Neural-network predictions (not first-principles results).

glassy Si-Al-Sc-Y-O-N (cation ratio Si:Al:Sc:Y = 54:20:18:8, N/(N+O) = 0.26)
functional: ML-r²SCAN
remark: a learned potential made the glass
formation energy per atom (ΔE_f): -2.6 eV per atom

glassy Ge–As–Se–S (9 at.% Ge, 64 at.% As, 22 at.% Se and 5 at.% S)
functional: ML-r2SCAN+D3
remark: a learned potential made the glass
formation energy per atom (ΔE_f): 0.0 eV per atom

glassy TaSiAlSrOx (Ta:Si:Al:Sr = 43:29:21:7)
functional: ML-r²SCAN
remark: a learned potential made the glass
formation energy per atom (ΔE_f): -3.0 eV per atom

glassy Si–Sb–Te–Se (6 at.% Si, 6 at.% Sb, 10 at.% Te and 78 at.% Se)
functional: ML-r2SCAN+D3
remark: a learned potential made the glass
formation energy per atom (ΔE_f): 0.0 eV per atom

glassy Ga–Ge–Se (8 at.% Ga, 29 at.% Ge and 63 at.% Se)
functional: ML-r2SCAN+D3
remark: a learned potential made the glass
formation energy per atom (ΔE_f): -0.3 eV per atom

amorphous Se56Ti36Mg8 oxynitride with 27% N
functional: ML-r²SCAN
remark: a learned potential made the glass
formation energy per atom (ΔE_f): -1.7 eV per atom

glassy Ge–Te–Se–S (57 at.% Ge, 20 at.% Te, 5 at.% Se and 18 at.% S)
functional: ML-r2SCAN+D3
remark: a learned potential made the glass
formation energy per atom (ΔE_f): 0.0 eV per atom

glassy SiAlOx (Si:Al = 75:25)
functional: ML-r²SCAN
remark: a learned potential made the glass
formation energy per atom (ΔE_f): -2.9 eV per atom

glassy Ta–Te–Se (17 at.% Ta, 30 at.% Te and 53 at.% Se)
functional: ML-r2SCAN+D3
remark: a learned potential made the glass
formation energy per atom (ΔE_f): -0.3 eV per atom

glassy AlSiTiOx (Al:Si:Ti = 58:30:12)
functional: ML-r²SCAN
remark: a learned potential made the glass
formation energy per atom (ΔE_f): -3.1 eV per atom

glassy MgAlSiOx (Mg:Al:Si = 56:30:14)
functional: ML-r²SCAN
remark: a learned potential made the glass
formation energy per atom (ΔE_f): -3.0 eV per atom

glassy AlSiSrOx (Al:Si:Sr = 52:30:18)
functional: ML-r²SCAN
remark: a learned potential made the glass
formation energy per atom (ΔE_f): -3.1 eV per atom

glassy SiScAlOx (Si:Sc:Al = 54:23:23)
functional: ML-r²SCAN
remark: a learned potential made the glass
formation energy per atom (ΔE_f): -3.1 eV per atom

glassy As–Te–Se (69 at.% As, 29 at.% Te and 2 at.% Se)
functional: ML-r2SCAN+D3
remark: a learned potential made the glass
formation energy per atom (ΔE_f): 0.1 eV per atom

glassy Si-Al-Y-O-N (cation ratio Si:Al:Y = 60:21:19, N/(N+O) = 0.4)
functional: ML-r²SCAN
remark: a learned potential made the glass
formation energy per atom (ΔE_f): -2.3 eV per atom

glassy Ge–Si–Se–S (18 at.% Ge, 8 at.% Si, 9 at.% Se and 65 at.% S)
functional: ML-r2SCAN+D3
remark: a learned potential made the glass
formation energy per atom (ΔE_f): -0.3 eV per atom

glassy AlYTaOx (Al:Y:Ta = 53:32:15)
functional: ML-r²SCAN
remark: a learned potential made the glass
formation energy per atom (ΔE_f): -3.3 eV per atom

glassy SiYAlOx (Si:Y:Al = 70:22:8)
functional: ML-r²SCAN
remark: a learned potential made the glass
formation energy per atom (ΔE_f): -3.1 eV per atom

glassy Ga–Se (18 at.% Ga and 82 at.% Se)
functional: ML-r2SCAN+D3
remark: a learned potential made the glass
formation energy per atom (ΔE_f): -0.2 eV per atom

amorphous Si44Ta29La27 oxide
functional: ML-r²SCAN
remark: a learned potential made the glass
formation energy per atom (ΔE_f): -3.2 eV per atom

glassy gallium yttrium scandium oxide (Y/(Ga+Y+Sc) = 0.24, Sc/(Ga+Y+Sc) = 0.15)
functional: ML-r²SCAN
remark: a learned potential made the glass
formation energy per atom (ΔE_f): -2.8 eV per atom

glassy As–Te (77 at.% As and 23 at.% Te)
functional: ML-r2SCAN+D3
remark: a learned potential made the glass
formation energy per atom (ΔE_f): 0.1 eV per atom

amorphous As58Y38Sr4 oxynitride with 35% N
functional: ML-r²SCAN
remark: a learned potential made the glass
formation energy per atom (ΔE_f): -2.1 eV per atom

glassy LaAlTaOx (La:Al:Ta = 36:33:31)
functional: ML-r²SCAN
remark: a learned potential made the glass
formation energy per atom (ΔE_f): -3.3 eV per atom